Estimates, from a fitted model

Columns: ML-estimated band-gap energy [electron-volts]; ML-estimated Debye temperature [K]; ML-estimated formation enthalpy [eV/atom]; ML-estimated highest phonon frequency [cm⁻¹]
Sr2ZnSe3: 2.80, 240, -1.79, 219
Cs2SiWO6: 3.99, 243, -2.56, 1110
SiB6Ir: 1.73, 638, -0.11, 1040
Na2MgGe2S6: 2.98, 261, -0.98, 467
La15Ga8N25 (R-3c, no. 167): 2.22, 389, -1.27, 645
Na2WO6S: 4.38, 308, -1.98, 1156
Lu0.83Ho0.17VO4: 3.71, 408, -3.15, 904
CaZrS2.4O0.6: 2.45, 359, -2.36, 515
W0.97Zr0.03Se2: 1.56, 230, -0.65, 314
NaDyCu6O8: 1.27, 388, -1.36, 631
InAs0.03P0.97: 1.33, 301, -0.36, 324
MnAs4O7: 3.36, 289, -1.49, 831
Ba3MoN4: 2.04, 251, -1.00, 903
LiNdTe2: 1.63, 199, -1.49, 214
Ca3Dy2P4S16: 2.98, 283, -1.28, 582
EuInW2O9: 3.62, 335, -2.52, 971
Ga2NiGeS6: 1.85, 276, -0.71, 457
LiMoPO5: 1.47, 521, -2.37, 1140
BaHfS1.27Se1.73: 1.69, 230, -1.99, 346
MnRuO3: 0.83, 460, -1.53, 619
Tl1.98Ag0.02S: 1.10, 103, -0.32, 230
Na3Nb9(TeO8)4: 3.38, 384, -2.35, 942
Ba1.9Ca0.1NiWO6: 3.20, 411, -2.63, 829
Ge0.47Pb0.53S: 1.33, 190, -0.47, 326
ReSSe0.96Ag0.04: 1.28, 290, -0.53, 439
KRe0.96Nb0.04F6: 1.92, 186, -2.55, 700
K3As5S14: 2.28, 198, -0.46, 453
NaInGe3Se8: 2.22, 182, -0.53, 320
Tb0.98La0.02BO3: 6.41, 516, -3.44, 1248
Li2TiSO6: 3.80, 563, -2.38, 1173
Mo0.99Sb0.01Se2: 1.43, 252, -0.79, 354
CdSbSe3: 1.42, 175, -0.37, 226